Compound	Symmetry	System	Functional	Remark	(+/0) thermodynamic transition level above the valence band edge [eV]
Sr3AlP3	Cmce	Cr at the Al position	ML-r2SCAN+rVV10 with HSE06 band edges	further charges may be stable	0.7
MgIn2O4 (magnesium indate)	P21/m	O-site vacancy	ML-HSE06	further charges may be stable	2.7
Cs2CaGeTe6	C2/m	Ca-on-Te antisite	ML-HSE06	further charges may be stable	0.7
CuAlSe2 (copper aluminum selenide)	I-42d	Cr at the Cu position	ML-HSE06	further charges may be stable	0.8
Ca4As2O	I4/mmm	O on As's site	ML-HSE06	further charges may be stable	1.6
triclinic CaGe2O5	-	La at the Ca position	ML-HSE06	further charges may be stable	4.6
YCuS2	Pnma	Rh at the Y position	ML-DD-RSH-CAM	further charges may be stable	0.5
NaBF4 (sodium borofluoride)	P42/nmc	F-site vacancy	ML-DD-RSH-CAM	further charges may be stable	9.0
BiGa3O6	P21/c	F on O's site	ML-HSE06	further charges may be stable	3.8
ZnGeN2 (zinc germanium dinitride)	Pna21	H at an interstitial site	ML-DD-RSH-CAM	further charges may be stable	3.7
PrOF	P4/nmm	O-on-F antisite	ML-r2SCAN+rVV10 with HSE06 band edges	further charges may be stable; 4f levels left out	0.5
CdSiP2 (cadmium silicon diphosphide)	Pmn21	Mg at the Cd position	ML-r2SCAN with HSE06 band edges	further charges may be stable	0.0